ML estimates (not calculations).

ML-r²SCAN run on Sr2ZnGe2N2 (P21/m, #11), (10-1) slab finished: work function = 3.0 eV
ML-r²SCAN run on Tl4TeSe2 (Cmcm), neutral Tl vacancy, Tl-rich finished: defect formation energy = 0.9 eV
ML-r²SCAN run on amorphous Ni-N (19 at.% N, balance Ni) (remark: a learned potential made the glass; the modulus is about 15% above a fully relaxed glass's) finished: Young's modulus = 119 GPa
ML-r²SCAN run on TiMn3Fe20Co8 (Cm, #8) finished: plasma frequency = 3.9 eV
ML-r²SCAN run on Sr3CdNb2O9 (P-3m1, #164) finished: static permittivity = 82
ML-r2SCAN+rVV10 with HSE06 band edges run on TaS2(0001)/Bi2Te2Se(0001) (remark: this method failed a lab check) finished: electron barrier = 0.3 eV
ML-r2SCAN+rVV10 with HSE06 band edges run on Pna21 CdP2(100) on Fd-3m Si(100) finished: valence offset (film less substrate) = -0.5 eV
ML-r2SCAN on a learned potential's paths run on MgHf4N5 (I4/m, #87), N_i migration, path: the easiest finished: migration barrier = 1.1 eV
ML-r2SCAN and r2SCAN+rVV10 run on Ag2SnTeS2 (Imm2) finished: static permittivity = 12
ML-HSE06 run on Sn2V2O8(SO4) (Cc, #9) finished: predicted band gap = 4.4 eV
ML-HSE06+SOC run on interface of GaP0.875As0.125 with Ga0.875In0.125P, (001) orientation, at the in-plane lattice constant of In0.375Al0.625As (remark: this method failed a lab check) finished: electron barrier from the first layer into the second = 0.1 eV
ML-r²SCAN run on amorphous SiO2/HfO2 with an oxide layer of 50% Al and 50% Hg (remark: a learned potential made the glass; this method failed a lab check; the HfO2 is largely crystalline) finished: threshold shift = -0.46 V
ML-r²SCAN run on amorphous ZnSiAlON (29.1 at.% Zn, 12.8 at.% Si, 2.2 at.% Al, 51.4 at.% O and 4.5 at.% N) (remark: a learned potential made the glass) finished: formation energy = -2.2 eV/atom
ML-r²SCAN run on CeNiC2 (P-4m2), C and Ni on each other's sites, charge: 0 finished: energy to exchange two nearby atoms = 2.9 eV
an ML model of the study of adsorption in HSE06+D4 (starting from r2SCAN+rVV10's structures) run on In2AlP3 (Pmn21), (010) surface finished: adsorption energy of S by HSE06+D4 = -0.1 eV
ML-r2SCAN+rVV10 with HSE06 band edges run on AgMg(110)/rock salt-type LiF(001) finished: electron barrier = 5.0 eV
ML-r2SCAN+rVV10 with HSE06 band edges run on Ba2SnO4(001) on a Rb2HgO2(001) substrate finished: valence offset (film less substrate) = 0.3 eV
ML-HSE06+SOC run on Al0.0625Ga0.9375N/In0.3125Al0.625Ga0.0625N on GaN(0001) (remark: this method failed a lab check) finished: electron barrier from the first layer into the second = -0.3 eV
ML-r²SCAN run on YPd4Cu3 (P4/mmm), (112) surface finished: work function = 4.2 eV
ML-r²SCAN run on crystalline Ta3V in contact with a-Al2O3 (remark: a learned potential made the glass) finished: unrelaxed work of separation = 3.4 J/m²
ML-r2SCAN+rVV10 run on Cu2VSe4 (P-42m, #111) finished: predicted band gap = 0.0 eV
ML-r2SCAN+rVV10 run on K3TaTe3S (R3m, #160) finished: predicted band gap = 1.7 eV
ML-r²SCAN run on amorphous titanium tantalum oxide (Ta/(Ti+Ta) = 0.3) (remark: a learned potential made the glass) finished: static dielectric constant = 27
ML-r2SCAN+rVV10 run on CH14CoN11O7 (I41md, #109) finished: hole mass = 11 m_e